Panel (b): LiKSeO4, room-temperature ML-estimated refractive index 1.51.

Panel (b): PH4Cl, room-temperature ML-estimated refractive index 1.62.